## Rh1 Sb1 Se1 (P2_13), fluorine dopant on a selenium site (F(Se))
ML-HSE results
remark: further charges may be stable
(0/+) level relative to the valence band maximum: 1.10 eV

## gallium oxide (C2/m), fluorine dopant on an oxygen site (F(O))
ML-r2SCAN with HSE06 band edges results
remark: further charges may be stable
(0/+) level relative to the valence band maximum: 4.19 eV

## strontium selenate (I4_1/a), nitrogen dopant on an oxygen site (N(O))
ML-DD-RSH-CAM results
remark: further charges may be stable
(0/+) level relative to the valence band maximum: 4.01 eV

## ordered CdTe0.25S0.75 (Pmn2_1), tellurium self-interstitial (Te(i))
ML-r2SCAN+rVV10 with HSE06 band edges results
remark: further charges may be stable
(0/+) level relative to the valence band maximum: 0.64 eV